Surrogate-model predictions

Task: estimate the ML-r²SCAN+rVV10 result for Mg2PN3(100) [Cmc21] on top of PtF4(100) [Fdd2].
Answer: work of separation 1.9 J/m²

Task: estimate the ML-r²SCAN+rVV10 result for NdCd(110) [Pm-3m] on top of MgF2(100) [P42/mnm] (remark: this method failed a lab check: work of separation).
Answer: work of separation 0.7 J/m²

Q: What does ML-r²SCAN+rVV10 give for NdGa2(10-12) [P6/mmm] on top of SnSe(010) [Cmcm] (remark: this method failed a lab check: work of separation)?
A: The work of separation is 1.4 J/m².

Q: What does ML-r²SCAN+rVV10 give for Fm-3m PrH2(111) on P6/mmm YCu5(0001)?
A: The work of separation is 1.9 J/m².

Task: estimate the ML-r²SCAN+rVV10 result for SiC(110) [F-43m] on top of BaZnO2(10-10) [P3121].
Answer: work of separation 2.7 J/m²

Task: estimate the ML-r²SCAN+rVV10 result for PbTi3O7(001) [P21/m] on top of BN(0001) [P63/mmc].
Answer: work of separation 0.4 J/m²

Q: What does ML-r²SCAN+rVV10 give for Pnma Sb2S3(100) on R-3c LaAlO3(10-14)?
A: The work of separation is 0.5 J/m².

Q: What does ML-r²SCAN+rVV10 give for Nb2B3(010) [Cmcm] on top of KN3(100) [I4/mcm] (remark: this method failed a lab check: work of separation)?
A: The work of separation is 1.2 J/m².